Estimates, from a fitted model

# ML-estimated volume per atom [Å³]; ML-estimated tensile modulus [gigapascals]; ML-estimated total thermal conductivity [W/(cm K)]
monoclinic C3N3NaO4 (C2/m) | 12.3 26.3 0.028
Rb2MgFe4Te4H20 | 14.0 32.2 0.014
potassium strontium nickel oxide KSr2Ni3O6 | 14.2 106 0.032
Bi2BrLaO4 | 18.2 85 0.015
Sb4Br2S5 | 26 31.8 0.010
Mg0.73Zn0.27In2S4 | 22 69 0.026
Nb6O21Te2Zn2 | 13.2 117 0.012
CeSi6 | 18.8 138 0.10
AgAs8Rb3Sb4 | 31 28.3 0.0071
Ga0.8CuGe0.2P2Cl4 | 25 22.7 0.013
GeKS4Yb | 25 38.1 0.014
O10Se2TeY2 | 14.1 82 0.016
ZrAu | 19.6 165 0.37
LiZnMoHO5 | 11.9 71 0.019
yttrium rhenium aluminum germanide Y4ReAl6Ge6 | 19.1 130 0.11
intermetallic Y2In8Rh | 23 89 0.38